# Estimates from a network trained on simulations for real and hypothetical materials (not calculations)

Calculations on the interface of GaSb with AlSb0.75P0.25, coherently strained to (001)-oriented AlSb with ML-HSE06 + spin-orbit coupling yield a predicted band gap E_g of AlP0.25Sb0.75 of 1.1 eV.

With ML-HSE06 + spin-orbit coupling, we obtain for In0.25Al0.25Ga0.5As0.75P0.25/In0.3125Al0.6875As on GaAs(001) a predicted band gap E_g of In0.3125Al0.6875As of 1.7 eV.

With ML-HSE06 + spin-orbit coupling, we obtain for the interface of Ga0.75In0.25Sb with In0.25Al0.75As0.125Sb0.875, coherently strained to (001)-oriented GaSb a predicted band gap E_g of In0.25Al0.75As0.125Sb0.875 of 1.4 eV.

With ML-HSE06 + spin-orbit coupling, we obtain for the interface of MgTe0.6875S0.3125 with In0.5625Al0.4375As0.3125Sb0.6875, coherently strained to (001)-oriented GaSb a predicted band gap E_g of In0.5625Al0.4375As0.3125Sb0.6875 of 0.8 eV.

Calculations on the interface of GaSb0.6875P0.3125 with Al0.25Ga0.75As0.5Sb0.5, coherently strained to (001)-oriented GaP0.375Sb0.625 with ML-HSE06 + spin-orbit coupling yield a predicted band gap E_g of Al0.25Ga0.75As0.5Sb0.5 of 1.1 eV.

Calculations on In0.25Ga0.75As0.1875Sb0.8125/GaSb on In0.5Al0.5As(001) with ML-HSE06 + spin-orbit coupling yield a predicted band gap E_g of GaSb of 0.7 eV.

Calculations on the interface of In0.625Al0.25Ga0.125As with Al0.0625Ga0.9375As0.25Sb0.75, coherently strained to (001)-oriented GaAs with ML-HSE06 + spin-orbit coupling yield a predicted band gap E_g of Al0.0625Ga0.9375As0.25Sb0.75 of 0.7 eV.

Calculations on MgS/In0.375Ga0.625As on InP(001) with ML-HSE06 + spin-orbit coupling yield a predicted band gap E_g of In0.375Ga0.625As of 0.62 eV.

Calculations on the interface of AlSb with In0.75Al0.25As0.25P0.75, coherently strained to (001)-oriented InP with ML-HSE06 + spin-orbit coupling yield a predicted band gap E_g of In0.75Al0.25As0.25P0.75 of 1.6 eV.

With ML-HSE06 + spin-orbit coupling, we obtain for the interface of In0.625Ga0.375As0.5625Sb0.4375 with Ga0.0625In0.9375As, coherently strained to (001)-oriented In0.5Ga0.5Sb a predicted band gap E_g of In0.9375Ga0.0625As of 0.12 eV.

With ML-HSE06 + spin-orbit coupling, we obtain for Ge/Al0.3125Ga0.6875As0.8125P0.1875 on GaP(001) a predicted band gap E_g of Al0.3125Ga0.6875As0.8125P0.1875 of 1.6 eV.

With ML-HSE06 + spin-orbit coupling, we obtain for the interface of GaP with InAs, coherently strained to (110)-oriented AlP a predicted band gap E_g of InAs of 0.27 eV.

Calculations on Si0.78125Ge0.21875/Ge0.875Sn0.125 on GaP(110) with ML-HSE06 + spin-orbit coupling yield a predicted band gap E_g of Ge0.875Sn0.125 of 0.16 eV.

With ML-HSE06 + spin-orbit coupling, we obtain for the interface of GaSb with In0.0625Al0.1875Ga0.75Sb, coherently strained to (110)-oriented GaAs0.5625P0.4375 a predicted band gap E_g of In0.0625Al0.1875Ga0.75Sb of 0.42 eV.

With ML-HSE06 + spin-orbit coupling, we obtain for AlAs0.875P0.125/Al0.375Ga0.625As0.5P0.5 on GaAs(001) a predicted band gap E_g of Al0.375Ga0.625As0.5P0.5 of 1.8 eV.

With ML-HSE06 + spin-orbit coupling, we obtain for GaSb/Zn0.25Cd0.125Mg0.625Se on InP(001) a predicted band gap E_g of Zn0.25Cd0.125Mg0.625Se of 2.8 eV.